Estimates, from a fitted model

Columns: ML-estimated band gap [eV]; ML-estimated Debye temperature [kelvins]; ML-estimated highest phonon frequency [cm⁻¹]; ML-estimated enthalpy of formation ΔH_f [eV/atom]
CsAu3O2 = 2.15 108 540 -0.46
Sr2SmOsO6 = 1.39 390 764 -2.73
SnIr2S1.25As3.75 = 0.65 300 356 -0.53
SiSn0.97As0.03 = 0.85 326 393 0.03
BeSiP2 = 2.02 657 613 -0.50
Sb1.94As0.06S3 = 1.71 211 341 -0.28
Al0.9In0.1N = 4.96 820 795 -1.47
Cd2SnS4 = 2.17 225 347 -0.66
Si0.85P0.15 = 1.08 576 543 -0.10
Cu11P6O26 = 2.77 438 1170 -1.70
ZnIn2SSe3 (No. 1) = 2.07 216 301 -0.75
O7Os2Sr2 = 0.22 402 736 -2.01
CdCo3Se2Cl4 = 2.46 196 336 -0.83
GeBeAg2Se4 (No. 82) = 1.97 215 476 -0.40
BaS2O7 (barium pyrosulfate) = 7.87 259 1310 -2.08
ZnPbO3 = 2.13 313 586 -1.27
Cl0.02O0.98 = 3.46 206 1730 0.12
Au0.25Hg0.75In5Te8 = 0.79 154 194 -0.37
Mn0.25Ca0.75O = 3.96 586 442 -2.99
Ce8Bi2S15 = 1.37 269 303 -2.01
Tb2Zr2Mo7O28 = 3.21 348 995 -2.53
Ti4Ga0.125Ge0.875Se8 (No. 44) = 0.27 268 332 -1.12
CsBaPSe4 (Pnma) = 2.80 144 440 -1.26
YKGeSe4 (P21) = 2.25 189 300 -1.29